Read every value below as a machine-learned estimate of what the stated method would give, not as a calculation or measurement. Some random noise has been added.

Checked the ML-estimated r2SCAN segregation energy (best interface site versus semiconductor bulk, negative values favour pile-up) for an interface between Ir2Si and SiGe(001) containing P occupying one Si site (remark: an idealized interface) and got about -0.8 eV.
For reference, the ML-estimated r2SCAN interface segregation energy for a substitutional Ga atom at the junction of NiSi2 and Si(110) (remark: an idealized interface) is -1.2 eV.
For the Cr(110)/rock salt-type VN(110) junction incorporating 5.6 atoms of C per square nanometre (remark: not checked against measurements), the ML-estimated r2SCAN impurity-modified work of separation is about 3.39 J/m².
Applied to W(110) deposited over C at 2.3 atoms per nm² on ZrC(001) (rock salt structure) (remark: this method has passed no lab check, and failed one on pairs that react), ML-estimated r2SCAN+rVV10 gives the interfacial work of separation (both surfaces relaxed, impurity retained by the one that binds it more strongly) as about 3.7 J/m2.
For SiGe containing one S atom in place of a host Ge atom and a single Ba atom replacing Ge as nearest neighbours, the neutral-pair binding energy at the ML-estimated HSE06 level of theory is about 2.40 eV.
The entry for the Cu(001)/α-cristobalite-type SiO2(101) interface after the addition of 12.2 Cl atoms per square nanometre (remark: not checked against measurements) records the ML-estimated r2SCAN relaxed work of separation (impurity left on the energetically preferred surface) as 0.0 J/m2.
Estimated interfacial work of separation for Cu(001) in contact with fluorite-type CaF2(111) across an interface containing Mg impurities at 1.3e15 cm⁻² (remark: not checked against measurements) (ML-estimated r2SCAN): 0.40 J/m².
Turning to substitutional Sn on the Si site located at the Si(001)/Ta2Si (CuAl2 type) boundary (remark: an idealized interface), the ML-estimated r2SCAN segregation energy (minimum dopant energy over interface sites minus its energy within the semiconductor) amounts to -0.1 eV.
ML-estimated HSE06 binding energy (energy released when two neutral defects form a neutral pair) for Y at a site normally held by B paired with one W atom in place of a host B atom at nearest-neighbour distance in BN (P63/mmc): about 1.2 eV.
Question: For the first-neighbour pair formed by Ni at an interstitial site and one Be atom in place of a host Ge atom in SiGe, what is the defect-pair binding energy (all species neutral, positive for attraction) in ML-estimated HSE06? Answer: 1.74 eV.
The complex binding energy (sum of the two neutral formation energies minus that of the neutral pair) that ML-estimated HSE06 assigns to an extra B atom between lattice sites as a nearest neighbour of the B_i defect in bixbyite Sc2O3 is 0.7 eV.
For Sb(0001) deposited over 13.5 atoms of Cl per square nanometre on Zr-ended aluminium diboride-type ZrB2(0001) (remark: this method has passed no lab check, and failed one on pairs that react), the ML-estimated r2SCAN+rVV10 interfacial work of separation (both surfaces relaxed, impurity retained by the one that binds it more strongly) is 0.9 J/m2.
For a single Mg2Ge2V defect in Si, the full dissociation energy (cost of separating the cluster into a vacancy and individual dopants, all neutral) at the ML-estimated HSE06 level of theory is 5.26 eV.
According to ML-estimated r2SCAN, the interface segregation energy for one Cl atom in an interstitial position sitting between the NbSi2 (CrSi2 type) film and the SiGe(110) surface (remark: an idealized interface) equals about -3.5 eV.
Evaluating the pair dissociation energy (energy needed to split the neutral pair into isolated neutral defects) for the centre in zinc-blende CdTe resulting from the capture of the Nb interstitial by the Te vacancy with ML-estimated HSE06 gives about 0.49 eV.
Going by ML-estimated r2SCAN, the best-site segregation energy (interface minus semiconductor interior) for a single O interstitial at the buried interface of Li-covered Si(111) (remark: an idealized interface) should be -2.52 eV.
